Neural-network predictions for known or invented materials (not first-principles results):

With ML-DFT-r2SCAN, we obtain for the neutral nitrogen vacancy in La2RuN3 (C2/c, no. 15) (in the nitrogen-rich limit) a change in total magnetization of 0.50 Bohr magnetons.

Calculations on a neutral Rh vacancy in Pt2RhSb (Cmmm) (Rh-rich) with ML-DFT-r2SCAN yield a change in total magnetization of 0.00 Bohr magnetons.

With ML-DFT-r2SCAN, we obtain for the neutral nitrogen vacancy in Zr7Ti3Ga3N9 (P3m1, no. 156) (in the nitrogen-rich limit) a change in total magnetization of 0.00 Bohr magnetons.

Calculations on the neutral iridium vacancy in IrPb2 (Pa-3, no. 205) (in the iridium-rich limit) with ML-DFT-r2SCAN yield a change in total magnetization of 0.00 Bohr magnetons.

Calculations on the neutral oxygen vacancy in Gd3ScO6 (R-3, no. 148) (in the oxygen-rich limit) with ML-DFT-r2SCAN yield a change in total magnetization of -0.01 Bohr magnetons.

With ML-DFT-r2SCAN, we obtain for a neutral Sr vacancy in SrMn3Si7 (R-3c) (Sr-rich) a change in total magnetization of 0.02 Bohr magnetons.

Calculations on the neutral magnesium vacancy in BiMg2PO6 (Cmcm, no. 63) (in the magnesium-rich limit) with ML-DFT-r2SCAN yield a change in total magnetization of 0.06 Bohr magnetons.

Calculations on the neutral iron vacancy in SrFe2P2 (I4/mmm, no. 139) (in the iron-rich limit) with ML-DFT-r2SCAN yield a change in total magnetization of 2.63 Bohr magnetons.

Calculations on the neutral manganese vacancy in Zn2MnF (P4/mmm, no. 123) (in the manganese-rich limit) with ML-DFT-r2SCAN yield a change in total magnetization of 4.26 Bohr magnetons.

With ML-DFT-r2SCAN, we obtain for the neutral selenium vacancy in NiRh2Se4 (Fd-3m, no. 227) (in the selenium-rich limit) a change in total magnetization of 0.01 Bohr magnetons.

Calculations on the neutral boron vacancy in CeRu4B4 (I4_1/acd, no. 142) (in the boron-rich limit) with ML-DFT-r2SCAN yield a change in total magnetization of 0.01 Bohr magnetons.

Calculations on the neutral tellurium vacancy in CdAlSbTe (R3m, no. 160) (in the tellurium-rich limit) with ML-r2SCAN+rVV10 yield a change in total magnetization of 0.00 Bohr magnetons.